A fitted model's guesses for known or invented materials.

According to ML-r2SCAN meta-GGA, Al₂AsCa₈Ni₂P₅ (I4̄2d, no. 122) (remark: without LO-TO splitting) has a highest zone-center phonon frequency of 406 cm-1.

At the ML-r²SCAN+rVV10 level, the Fm3̄m Al(100)/R3m InGaZnO₄(112̄0) interface (remark: this method failed a lab check) shows a work of separation of 1.75 J/m².

According to ML-r²SCAN+rVV10, F₂₁H₂₄N₆Ni₆Rh (R3̄, no. 148) has a shear modulus of 25.8 GPa.

According to ML-r²SCAN+rVV10 with HSE06 band edges, a Na(110) coating on anatase-type TiO₂(101) has an electron barrier of -0.08 eV.

According to ML-DFT (PBEsol), NiSb₃Sc₅ (P6₃/mcm, no. 193) has a bulk modulus of 86 GPa.

At the ML-r²SCAN+rVV10 level, O₅Si₂Sn (Pna2₁, no. 33) shows a bulk modulus of 40.7 GPa.

At the ML-HSE06 hybrid DFT level, melt-quenched amorphous Ge₁₁Se₈₉ (remark: a learned potential made the glass) shows a predicted gap without tail states of 2.30 eV.

According to ML-r2SCAN meta-GGA, Ca3Ta on amorphous Al2O3 with 4.5 O/nm² between them (remark: a learned potential made the glass) has a unrelaxed work of separation of 2.63 J/m².